Estimates, from a fitted model

For each compound: ML-estimated energy of formation [eV per atom]; ML-estimated linear thermal expansivity [10⁻⁶/K]
Sn0.9966Te0.9Se0.1 (Fm-3m, No. 225) | -0.31 19.3
PrBi3S4 | -0.87 14.8
cesium tetrabromopalladate (Cs2PdBr4) (P4/mmm, No. 123) | -1.44 41.6
CrClSe | -1.04 17.2
As8S6.885Se1.215 | -0.16 29.2
Tl3AgSe2 | -0.32 23.2
CrGe2 | -0.04 17.8
Cu2SiO4 | -1.79 9.2
LaMg6Fe13Au3 | -0.10 14.2
SmHfF7 | -4.17 11.7
LiNdF4 (P-6, No. 174) | -4.05 15.1
HfTi2O6 | -3.44 6.7
Ir5Os | 0.00 6.1
Mn2TcO6 | -1.77 12.4
Mn2Ge | -0.18 17.3
CoFeTi2O6 | -2.54 8.9
Eu4Ti2Sb2MoO7 | -2.65 13.5
InClO | -1.70 15.7
Fe3Si4 | -0.33 10.3
Sc7C2F13 | -3.58 9.3
NdScGeO5 | -3.23 6.9
ZnBiF5 | -2.45 15.8
LiH3SO5 | -1.52 27.2
RbSbCl6 | -1.27 38.1
La0.6Ga0.4N0.94 (Fm-3m, No. 225) | -1.23 10.0
CoAl3 | -0.40 12.4
Bi2Se1.95Te1.05 | -0.24 14.4
Br2MnO6 | -0.43 34.2
LaF13 | -1.25 27.9
Sn0.9In0.1S | -0.49 16.5
Se5SnTb5 | -1.88 10.4
TmVS4 | -1.40 10.2